ML-r2SCAN+rVV10 with HSE06 band edges gives Rh(111)/single-layer α-In2Se3 (octahedral In down) (remark: this method failed a lab check) a Schottky barrier to the conduction band of -0.3 eV.